Estimates for ideal, clean interfaces

ML-estimated r2SCAN+rVV10 gives Pa-3 CuS2(110) on F-43m AlAs(110) (remark: this method failed a lab check: work of separation) a work of separation of 1.2 J/m².
ML-estimated r2SCAN+rVV10 gives orthorhombic SrRuO3(100)/cubic Ag(110) a work of separation of 1.3 J/m².
ML-estimated r2SCAN+rVV10 gives I4/mmm ZrAl3(001) on Fm-3m Al(111) a work of separation of 2.2 J/m².
ML-estimated r2SCAN+rVV10 gives cubic Cr3Si(110)/tetragonal LuVO4(100) (remark: this method failed a lab check: work of separation) a work of separation of 2.3 J/m².
ML-estimated r2SCAN+rVV10 gives tetragonal Na2HgO2(001)/cubic La2Sn2O7(100) a work of separation of 0.9 J/m².
ML-estimated r2SCAN+rVV10 predicts that Pm-3m YZn(100) on P-3m1 BaMg2Sb2(0001) (remark: this method failed a lab check: work of separation) has a work of separation of 1.5 J/m².
ML-estimated r2SCAN+rVV10 predicts that Cd(0001) in contact with corundum-structured Al2O3(01−12) (remark: this method failed a lab check: a work of adhesion's change between two substrates) has a work of separation of 0.6 J/m².
ML-estimated r2SCAN+rVV10 gives tetragonal BiOF(001)/cubic GeTe(100) a work of separation of 0.4 J/m².
ML-estimated r2SCAN+rVV10 predicts that rhombohedral Bi(0001)/cubic Ir(111) has a work of separation of 1.7 J/m².
ML-estimated r2SCAN+rVV10 gives cubic V3Sn(100)/tetragonal Ta5Ge3(110) a work of separation of 4.1 J/m².
ML-estimated r2SCAN+rVV10 gives cubic AcH2(111)/hexagonal LaCu2(10-11) a work of separation of 1.4 J/m².
ML-estimated r2SCAN+rVV10 gives Ga(010) on Mg-ended MgB2(0001) (aluminium diboride structure) (remark: this method has passed no lab check, and failed one on pairs that react) a work of separation of 2.1 J/m².
ML-estimated r2SCAN+rVV10 predicts that orthorhombic IrGe(001)/tetragonal Mo2N(101) has a work of separation of 4.3 J/m².
ML-estimated r2SCAN+rVV10 predicts that R-3m PdCoO2(01-12) on R-3m Sb(0001) has a work of separation of 0.8 J/m².
ML-estimated r2SCAN+rVV10 gives Im-3m Na(110) on P63/mmc Ho(10-10) a work of separation of 1 J/m².
ML-estimated r2SCAN+rVV10 gives cubic NbIr3(110)/rhombohedral CaSnO3(01-12) (remark: this method failed a lab check: work of separation) a work of separation of 2.5 J/m².
ML-estimated r2SCAN+rVV10 gives RuAl(110) in contact with PdCoO2(01−12) (remark: this method has passed no lab check, and failed one on pairs that react) a work of separation of 2.8 J/m².
ML-estimated r2SCAN+rVV10 predicts that cubic TbHg(111)/cubic TmMg(110) has a work of separation of 2.1 J/m².
ML-estimated r2SCAN+rVV10 gives tetragonal W5Si3(110)/cubic CaTe(100) (remark: this method failed a lab check: work of separation) a work of separation of 1.3 J/m².
ML-estimated r2SCAN+rVV10 predicts that cubic Ir(110)/SiO2(110) [I-42d] (remark: this method failed a lab check: work of separation) has a work of separation of 2.1 J/m².
ML-estimated r2SCAN+rVV10 predicts that cubic YPt2(110)/orthorhombic GdAlO3(100) (remark: this method failed a lab check: work of separation) has a work of separation of 2 J/m².
ML-estimated r2SCAN+rVV10 gives Ir(111) in contact with Ta3N5(011) (remark: this method failed its lab check) a work of separation of 1.9 J/m².
ML-estimated r2SCAN+rVV10 predicts that tetragonal CuInSe2(110)/cubic Rb2O(110) has a work of separation of 1.1 J/m².
ML-estimated r2SCAN+rVV10 predicts that orthorhombic HfGe2(021)/cubic YB6(110) has a work of separation of 2.1 J/m².